Values estimated by a neural network for materials that may not exist.

[ML-r²SCAN+rVV10 with HSE06 band edges] Fm-3m LiCl(100) on Pnna GeAsSe(001), fit 2: ΔEv (LiCl relative to GeAsSe) = -1.76 eV
[ML-r²SCAN+rVV10 with HSE06 band edges] tetragonal Hg2GeSe4 (001)/rhombohedral AgInO2 (01-12) heterojunction: ΔEv (Hg2GeSe4 relative to AgInO2) = 0.36 eV
[ML-r²SCAN+rVV10 with HSE06 band edges] Fm-3m Li2O(111) on I-42d CuGaS2(101): ΔEv (Li2O relative to CuGaS2) = -1.01 eV
[ML-r²SCAN+rVV10 with HSE06 band edges] R-3 ZnSnF6(01-12) on P-6m2 GaSe(0001): ΔEv (ZnSnF6 relative to GaSe) = -5.92 eV
[ML-r²SCAN+rVV10 with HSE06 band edges] P63/mmc BN(0001) on Fmmm Cs2P3(001), fit 3: ΔEv (BN relative to Cs2P3) = -4.53 eV
[ML-r²SCAN+rVV10 with HSE06 band edges] F-43m GaP(110) on P-4m2 AlGaAs2(100) [zincblende (110)], fit 2: ΔEv (GaP relative to AlGaAs2) = -0.22 eV
[ML-r²SCAN+rVV10 with HSE06 band edges] cubic ZrO2 (110)/β-BeO2H2 (001) heterojunction: ΔEv (ZrO2 relative to BeO2H2) = 1.22 eV
[ML-r²SCAN+rVV10 with HSE06 band edges] hexagonal CaAgAs (10-10)/monoclinic TaON (100) heterojunction: ΔEv (CaAgAs relative to TaON) = 2.97 eV
[ML-r²SCAN+rVV10 with HSE06 band edges] monoclinic Y2SiO5 (11-1)/orthorhombic SiSe2 (100) heterojunction: ΔEv (Y2SiO5 relative to SiSe2) = -0.81 eV
[ML-r²SCAN+rVV10 with HSE06 band edges] cubic CsH (100)/cubic Xe (100) heterojunction: ΔEv (CsH relative to Xe) = 4.33 eV
[ML-r²SCAN+rVV10 with HSE06 band edges] h-YInO3 (11-20)/cubic Rb2SnCl6 (111) heterojunction: ΔEv (YInO3 relative to Rb2SnCl6) = 1.62 eV
[ML-r²SCAN+rVV10 with HSE06 band edges] P-3m1 SrMg2Bi2(0001) on P-3m1 Ag2BaO2(0001): ΔEv (SrMg2Bi2 relative to Ag2BaO2) = 1.95 eV
[ML-r²SCAN+rVV10 with HSE06 band edges] cubic BeSe (111)A/cubic Ge (111) heterojunction: ΔEv (BeSe relative to Ge) = -1.71 eV
[ML-r²SCAN+rVV10 with HSE06 band edges] R-3m BaTiF6(11-20) on P-3m1 La2O3(0001): ΔEv (BaTiF6 relative to La2O3) = -3.96 eV
[ML-r²SCAN+rVV10 with HSE06 band edges] I4/mmm Nd2O2Te(101) on Cmc21 Ag2GeS3(110), fit 2 (remark: 4f levels left out): ΔEv (Nd2O2Te relative to Ag2GeS3) = 0.73 eV
[ML-r²SCAN+rVV10 with HSE06 band edges] cubic BaF2 (110)/β-BaCu4S3 (011) heterojunction: ΔEv (BaF2 relative to BaCu4S3) = -4.97 eV
[ML-r²SCAN+rVV10 with HSE06 band edges] hexagonal GaN (11-20)/rhombohedral NaErS2 (10-14) heterojunction, lattice match 2 (remark: 4f levels left out): ΔEv (GaN relative to NaErS2) = 0.13 eV
[ML-r²SCAN+rVV10 with HSE06 band edges] wurtz-stannite Cu2ZnSiS4 (110)/tetragonal SnO2 (100) heterojunction, lattice match 2: ΔEv (Cu2ZnSiS4 relative to SnO2) = 2.79 eV
[ML-r²SCAN+rVV10 with HSE06 band edges] tetragonal CuAlS2 (110)/orthorhombic SrV2O6 (101) heterojunction, lattice match 2: ΔEv (CuAlS2 relative to SrV2O6) = 2.80 eV
[ML-r²SCAN+rVV10 with HSE06 band edges] Pnma LaGaO3(001) on Pca21 HfO2(110): ΔEv (LaGaO3 relative to HfO2) = 0.09 eV
[ML-r²SCAN+rVV10 with HSE06 band edges] rhombohedral TlErS2 (0001)/cubic BaSnO3 (100) heterojunction, lattice match 3 (remark: 4f levels left out): ΔEv (TlErS2 relative to BaSnO3) = 2.60 eV
[ML-r²SCAN+rVV10 with HSE06 band edges] monoclinic ZnSiO3 (110)/orthorhombic Si2N2O (100) heterojunction: ΔEv (ZnSiO3 relative to Si2N2O) = -0.78 eV
[ML-r²SCAN+rVV10 with HSE06 band edges] cubic ZnSe (111)B/trigonal Sm2O2Se (01-11) heterojunction (remark: 4f levels left out): ΔEv (ZnSe relative to Sm2O2Se) = -0.14 eV
[ML-r²SCAN+rVV10 with HSE06 band edges] orthorhombic CsS (010)/cubic PbSe (111) heterojunction: ΔEv (CsS relative to PbSe) = -0.61 eV